Crystal  Space group  Theory  Energy of formation [eV per atom]
Ca₃PdAu₈  P3m1  ML-DFT-r2SCAN  -0.60
RaAg₂SnSe₄  I222  ML-r2SCAN+rVV10  -0.84